# Surrogate-model predictions for known or invented materials (not simulated directly)

ZrBi2O5 (P21/c), (110) surface / ML-DFT-r2SCAN / surface energy 0.53 J/m2
film of Cmmm Nb₅B₆(010) on P4₂/mnm SnO₂(100), fit 3 / ML-r²SCAN+rVV10 with HSE06 band edges (remark: this method failed a lab check) / electron barrier -0.47 eV
InGaAs₂–a-Hf₀.₇Al₀.₃O₁.₁₃N₀.₄₈ interface / ML-r²SCAN with hybrid band edges (remark: a learned potential made the glass; this method failed a lab check) / electron barrier 2.35 eV
Ti₂B₂As₂SeN₈ (Amm2, no. 38) / ML-DFT-r2SCAN / estimated band gap 0.50 eV
Mg2GaAs (P21/m) / ML-r²SCAN+rVV10 / formation energy -0.42 eV/atom
Ca₂SiTe₄ (Pnma, no. 62), (100) slab / ML-RPBE / adsorption energy of H by RPBE 1.12 eV
NaYCa₂Te₄ (I4/mmm, no. 139), neutral tellurium vacancy, in the tellurium-rich limit / ML-r²SCAN+rVV10 / formation energy 4.21 eV
interface between Pb(111) and TaN-ended Ta₂N(1̄21̄1) / ML-r²SCAN+rVV10 (remark: this method failed a lab check) / work of separation 1.93 J/m²
ML PdS₂/Ta₂Se interface / ML-r²SCAN+rVV10 with HSE06 band edges (remark: this method failed a lab check) / electron barrier 0.39 eV
P6₄22 TaSi₂(101̄0) grown on P3̄m1 Ge₂As₂Te₅(0001) / ML-r²SCAN+rVV10 (remark: this method failed a lab check) / work of separation 1.37 J/m²
Au in Ti at 400 K / ML-DFT-r2SCAN / free energy of segregation to grain boundaries -0.36 eV
Ni₃Na₂S₄ (P6₃/mmc, no. 194), evaluated at temperature T = 300 K / ML-r²SCAN+rVV10 / isotopically pure lattice thermal conductivity 3.5 W/(m K)